# Approximate values from a learned model (not first-principles results)

Crystal; Functional; Result
cubic LiCl (100) on top of cubic KBr (100); ML-r2SCAN+rVV10 with HSE06 band edges; valence band offset (LiCl relative to KBr) -0.89 eV
α-BiNbO4 (010) on top of chalcopyrite MgGeAs2 (001); ML-r2SCAN+rVV10 with HSE06 band edges; valence band offset (BiNbO4 relative to MgGeAs2) -2.38 eV
monoclinic Lu2WO6 (001) on top of tetragonal PdSe (110); ML-r2SCAN+rVV10 with HSE06 band edges; valence band offset (Lu2WO6 relative to PdSe) -2.34 eV
rocksaline MgMoN2 (10-10) on top of tetragonal Cu2ZnGeS4 (103); ML-r2SCAN+rVV10 with HSE06 band edges; valence band offset (MgMoN2 relative to Cu2ZnGeS4) 1.05 eV